non-crystalline Ga–As (74 at.% Ga and 26 at.% As) / an ML model of a learned potential / mass density (ρ) 4.8 g cm⁻³
Al<sub>3</sub>Sc (111)/MoO<sub>2</sub> (010) (tugarinovite structure) / ML-r2SCAN+rVV10 (remark: this method failed a lab check) / ideal work of separation 2.6 J m⁻²
non-crystalline Ni–Zr–Al–P (71 at.% Ni, 22 at.% Zr, 3 at.% Al and 4 at.% P) / ML-DFT-r2SCAN (remark: a learned potential made the glass) / mass density (ρ) 8.1 g cm⁻³
AsAuCl4 (space group P4122), (001) surface / ML-DFT-r2SCAN / surface energy 0.0 J m⁻²
Zn(0001) on LiAlO2(100) (γ-LiAlO2 structure) / ML-r2SCAN+rVV10 (remark: this method failed a lab check) / ideal work of separation 0.4 J m⁻²
K<sub>4</sub>La<sub>3</sub>ZrUS<sub>10</sub> (space group Pc) / ML-DFT-r2SCAN / m<sub>h</sub>* 18 m₀
Hg<sub>3</sub>Bi<sub>2</sub>Te<sub>6</sub> (space group C2) / ML-DFT-r2SCAN / predicted band gap 0.8 eV
Ga–Sb–S glass (18 at.% Ga, 10 at.% Sb and 72 at.% S) / ML-r2SCAN+D3 (remark: a learned potential made the glass) / predicted energy gap excluding band tails 1.5 eV
Sr<sub>15</sub>Sc<sub>4</sub>Bi<sub>6</sub>Te<sub>10</sub>S<sub>20</sub> (space group P6<sub>3</sub>/mmc) / ML-r2SCAN+rVV10 (remark: without LO-TO splitting) / top zone-centre optical mode 371 1/cm
Gd<sub>2</sub>FeAlO<sub>6</sub> (100) (space group Pbcm), from the bulk band edges / ML-DFT-HSE06 / VBM depth below vacuum 6.9 eV
In<sub>x</sub>Ga<sub>1−x</sub>As (x = 0.3125)/In<sub>0.3125</sub>Al<sub>0.6875</sub>As<sub>0.5625</sub>Sb<sub>0.4375</sub> interface, pseudomorphic on In<sub>0.375</sub>Al<sub>0.625</sub>Sb(001) / ML-HSE06 + SOC (remark: this method failed a lab check) / conduction band offset of In<sub>0.3125</sub>Al<sub>0.6875</sub>As<sub>0.5625</sub>Sb<sub>0.4375</sub> with respect to In<sub>0.3125</sub>Ga<sub>0.6875</sub>As 1.0 eV
Mg<sub>24</sub>Sc<sub>3</sub>AlS<sub>32</sub> (space group I4/mmm) / ML-DFT-r2SCAN / predicted band gap 0.3 eV
LaRhGa (space group Pnma) / ML-DFT-r2SCAN / bare plasma frequency ω<sub>pl</sub> 3.3 eV
LiSbS3 (space group R-3), (0001) surface / ML-DFT-r2SCAN / VBM depth below vacuum 6.8 eV
kesterite copper zinc tin sulfide, Sm substituting for Cu / ML-DFT-HSE06 (remark: further charges may be stable; 4f levels left out) / trap level E<sub>t</sub> − E<sub>v</sub> (+1/0) 1.1 eV
rhombohedral B (10-11) covered by monoclinic In<sub>2</sub>Ge<sub>2</sub>O<sub>7</sub> (010) / ML-r2SCAN+rVV10 (remark: this method failed a lab check) / ideal work of separation 3.2 J m⁻²
In<sub>2</sub>PuO<sub>4</sub>(TaO<sub>3</sub>)<sub>2</sub> (space group P2<sub>1</sub>/c), antisite Pu on the Ta sublattice, under the most favorable growth conditions for the defect / ML-r2SCAN+rVV10 with HSE06 band edges (remark: further charges may be stable) / defect formation enthalpy with the Fermi energy at midgap 1.2 eV
La4Al2O9 (space group P21/c) / ML-DFT-r2SCAN / incompressibility 115 GPa
SbAs<sub>3</sub>Se<sub>6</sub> (space group P2<sub>1</sub>/m), native As interstitial / ML-r2SCAN+rVV10 with HSE06 band edges (remark: further charges may be stable) / trap level E<sub>t</sub> − E<sub>v</sub> (+1/0) 0.9 eV
copper(II) metavanadate (CuV<sub>2</sub>O<sub>6</sub>) (space group P2<sub>1</sub>/c), (201) surface plane / ML-DFT-r2SCAN / VBM depth below vacuum 7.7 eV
ScGaRb2Se4 (space group Fddd) / ML-r2SCAN+rVV10 / average electron effective mass 1.5 m₀
β-Al0.75In0.5Ga0.75O3/β-In0.25Ga1.75O3 on β-Al0.75In0.25GaO3(−201) / an ML model of a dielectric-dependent hybrid + SOC (remark: this method failed a lab check) / conduction band offset of β-In<sub>0.25</sub>Ga<sub>1.75</sub>O<sub>3</sub> with respect to β-Al<sub>0.75</sub>In<sub>0.5</sub>Ga<sub>0.75</sub>O<sub>3</sub> -0.2 eV
Er<sub>8</sub>ZrSc<sub>3</sub>Cu<sub>6</sub>Au<sub>2</sub> (space group P4/mmm) / ML-DFT-r2SCAN / incompressibility 79 GPa
Pb (001)/TaN (11−20) (ε-TaN structure) / ML-r2SCAN+rVV10 (remark: this method failed a lab check) / ideal work of separation 0.8 J m⁻²
Au<sub>2</sub>Sn (100) (space group Pnnm) / ML-DFT-r2SCAN / work function φ 4.6 eV
Ni with Sr in solid solution (850 K) / ML-DFT-r2SCAN / Gibbs free energy of grain boundary segregation -2.2 eV
BaMg<sub>9</sub>In<sub>2</sub> (space group I4<sub>1</sub>/amd) / ML-DFT-r2SCAN / bare plasma frequency ω<sub>pl</sub> 2.9 eV
CdCu4Ho (space group F-43m), (110) facet / ML-DFT-r2SCAN / work function φ 4.2 eV
FeAl<sub>2</sub>VO<sub>6</sub> (space group R3) / ML-r2SCAN+U / average electron effective mass 12 m₀
ZnIn<sub>15</sub>O<sub>24</sub> (space group R-3) / ML-DFT-HSE06 / predicted band gap 0.0 eV
Sc6Pd5Au (space group Cmmm) / ML-DFT-r2SCAN / electron-phonon resistivity at 300 K 16 micro-ohm cm
Rb<sub>2</sub>CeYSe<sub>4</sub> (space group P2/m), neutral vacancy on the Se sublattice, Se-rich growth conditions / ML-r2SCAN+rVV10 / E<sub>f</sub> 5.0 eV